Surrogate-model predictions

ML-r²SCAN+rVV10 gives a tetragonal indium(101)/cubic Ba$_3$SnO(111) stack a W$_{sep}$ of 1.4 J/m2.
ML-r²SCAN+rVV10 gives a tetragonal trinickel phosphide (110)/trigonal CaMg$_2$As$_2$(0001) stack (remark: this method failed a lab check: work of separation) a W$_{sep}$ of 1.3 J/m2.